Approximate values: calculated results with some random noise added.

Going by approximate DFT-HSE06, the migration barrier (along [0 0 1]) for Sb_i migration in β-gallia (q = +5) (remark: r2SCAN's barrier changed by +0.42 eV from the smaller supercell to the larger, so it may not be converged in the cell's size; In r2SCAN a form with the displaced host atom further from the guest, or the host further rearranged, lies up to 0.7 eV below the lowest compact form; The r2SCAN search in 90 sites also met a path whose top is at only about 1.3 eV) should be 2.41 eV.
The entry for an yttrium–yttrium defect pair (Y_Hf–Y_Hf) in monoclinic hafnium dioxide (#14) (remark: the host may rearrange around Y_Hf–Y_Hf(+1)) records the approximate DFT-HSE06 transition level below conduction band (+1/0) as about 5.65 eV.
For the InAlP (In content 37.5%)/Al0.25Ga0.75As0.625P0.375 heterojunction (substrate: AlAs0.5P0.5(001)), the approximate HSE06 with spin–orbit coupling hole barrier from the first layer into the second is -0.57 eV.
[approximate HSE06 with spin–orbit coupling] The hole barrier from the first layer into the second for the GaAsSb (Sb content 56.25%)/indium phosphide heterojunction (substrate: InP(001)) is 0.69 eV.
Result for migration of the S_Si–V_Si pair in 4H-silicon carbide (q = +1, unpaired electrons: 1), approximate DFT-HSE06 level, top of the highest hop in which the guest moves: 2.28 eV.
We consider H_i migration in ordered ferroelectric HZO (q = +1), for which the approximate DFT-r2SCAN upper bound on the migration barrier (in all three dimensions) is 0.97 eV.
For the upper bound on the migration barrier (in all three dimensions) of O migration by the interstitial mechanism in GaN (P63mc, wurtzite, charge 0), approximate DFT-r2SCAN yields about 1.66 eV.
The approximate DFT-r2SCAN result for the lowest energy found relative to the nearest pair (charge 0, 4.41 Å apart) of an antimony–aluminum defect pair (Sb_Ge–Al_Ge) in argutite (germanium oxide) is 0.1 eV.
Here the metastable transition level above valence band (-1/-2) for an yttrium–lanthanum defect pair (Y_Hf–La_Zr) in HZO (#7, ordered alloy) is given by approximate DFT-r2SCAN as about 0.15 eV.
Evaluating the metastable transition level below conduction band (+7/+6) for a lithium–carbon defect pair (Li_i–C_O) in m-hafnium dioxide (remark: the host may rearrange around C_O–Li_i(+7); C_O–Li_i(+7) may not be converged) with approximate DFT-HSE06 gives about 2.9 eV.
